The numbers that follow are not calculations or measurements: all are machine-learned estimates of what the specified method would give. Some random noise has been added.

If ML-hybrid DFT (HSE06) is used for the Au_Si–Zr_i pair in Si-I, the resulting binding energy E_b (neutral pair from neutral constituents, > 0 is attractive) is 1.6 eV.
Note on Li on Ge's site next to interstitial C in zinc-blende SiGe (F-43m, an ordered alloy): binding energy of the complex for neutral pair from neutral constituents (> 0 is attractive) with ML-hybrid DFT (HSE06) is 3.8 eV.
According to ML-hybrid DFT (HSE06), the Eb (energy released on pairing) for neutral defects for Hf on Si's site next to Zr on Si's site in diamond cubic Si (Fd-3m) equals 2.18 eV.
The ML-hybrid DFT (HSE06) binding energy (positive if they attract) (between neutral defects) for a Cd_Si-Fe_Ge pair in zinc-blende Si0.5Ge0.5 (ordered alloy) is 0.1 eV.
